| crystal | space group | system | method | remark | result |
|---|---|---|---|---|---|
| Si$_{0.65}$Ta$_{0.26}$La$_{0.09}$O$_{x}$ glass | - | - | ML-DFT (r2SCAN) | a learned potential made the glass | estimated E$_{g}$ including tail states 4.1 eV |
| Ba2Si3O8 | P21 | P on Si's site, in the growth that favours it most | ML-r2SCAN with HSE06 band edges | further charges may be stable | midgap formation energy 0.3 eV |
| Ca$_{0.5}$Sr$_{0.5}$HfO$_{3}$/potassium niobate interface grown on KTaO$_{3}$(001) | - | - | an ML model of a dielectric-dependent hybrid + SOC | this method failed a lab check | valence-band edge of the first layer above that of the second layer -0.4 eV |
| Mg-Co-Al compound MgCoAl$_{2}$ | P4/mmm | - | ML-DFT (r2SCAN) | - | estimated band gap 0.0 eV |
| cobalt aluminide/zinc oxide (0001) interface | - | - | ML-r2SCAN with HSE06 band edges | this method failed a lab check | barrier height Φ$_{Bn}$ -0.8 eV |
| iridium ditelluride/single-layer indium monoselenide | - | - | ML-r2SCAN+rVV10 with HSE06 band edges | this method failed a lab check | barrier height Φ$_{Bn}$ 0.8 eV |
| CuZn (110) on a Hf-ended strontium hafnate (101) (orthorhombic perovskite type) substrate | - | - | ML-r2SCAN+rVV10 | this method failed a lab check | W$_{sep}$ 1.2 J/m² |
| lanthanum vanadium oxide LaVO$_{4}$ | I4$_{1}$/amd | $\mathrm{Zr_{La}}$ | ML-r2SCAN with HSE06 band edges | further charges may be stable | E(1+/0) - E$_{VBM}$ 3.7 eV |
| Fm-3m ZrB12(110) on P42/nmc Zn3P2(001) | - | - | ML-r2SCAN+rVV10 with HSE06 band edges | this method failed a lab check | barrier height Φ$_{Bn}$ 0.8 eV |
| BaWON$_{2}$ | Pna2$_{1}$ | - | ML-DFT (r2SCAN) | - | effective hole mass 1.3 mₑ |
| KSrHfNbO$_{6}$ | Pmmm | temperature: 300 | ML-DFT (r2SCAN) | - | direction-averaged phonon thermal conductivity of the isotopically pure crystal at 300 K from the Boltzmann transport equation with r2SCAN 4 W/mK |
| Ag$_{0.5}$K$_{0.5}$NbO$_{3}$/lead titanate interface grown on KNbO$_{3}$(001) | - | - | an ML model of a dielectric-dependent hybrid + SOC | this method failed a lab check | valence-band edge of the first layer above that of the second layer -0.7 eV |